Within ML-r²SCAN, WC (space group P-6m2) (remark: without LO-TO splitting) is found to have a highest zone-center phonon of 607 cm⁻¹.